| Compound | Space group | System | Functional | Work function φ [eV] |
|---|---|---|---|---|
| trigonal Y8Zr3Sn7RuPt | P312 | (2-1-12) surface | ML-DFT-r2SCAN | 3.60 |
| hexagonal Ti5AgBi3 | P63/mcm | (11-22) surface | ML-DFT-r2SCAN | 3.96 |
| hexagonal Sc3Nb6SiGe2 | P-62m | (11-21) surface | ML-DFT-PBEsol | 3.82 |
| monoclinic Hf2Cu5W5 | C2/m | (3 0 -1) surface | ML-DFT-r2SCAN | 4.54 |
| monoclinic Ti4WC5 | C2/m | (1 3 1) surface | ML-DFT-r2SCAN | 3.97 |
| Al3Te2 | R-3m | (02-21) surface | ML-DFT-r2SCAN | 4.27 |
| orthorhombic PdSb2 | Amm2 | (0 0 1) surface | ML-DFT-r2SCAN | 4.62 |
| tetragonal PtMg | P4/mmm | (1 0 1) surface | ML-DFT-r2SCAN | 4.46 |
| orthorhombic Ag5As3 | Cmcm | (1 0 0) surface | ML-r²SCAN+rVV10 | 4.78 |
| cubic MgTiIrCu | F-43m | (1 1 0) surface | ML-DFT-r2SCAN | 4.18 |
| CaRuIrB2 | I-4m2 | (100) surface | ML-DFT-r2SCAN | 3.86 |
| orthorhombic WReSi4 | Cmmm | (1 1 0) surface | ML-DFT-r2SCAN | 4.56 |
| tetragonal MoIr | P4/mmm | (2 0 1) surface | ML-DFT-PBEsol | 4.76 |
| Ta4AlCo3Si4 | P-31m | (11-22) surface | ML-DFT-r2SCAN | 4.45 |
| monoclinic ordered Fe2Ga0.5In0.5 | C2/m | (3 1 0) surface | ML-DFT-r2SCAN | 4.45 |
| Mg4Zn5Cu2Sn | C2 | (40-1) surface | ML-DFT-r2SCAN | 4.03 |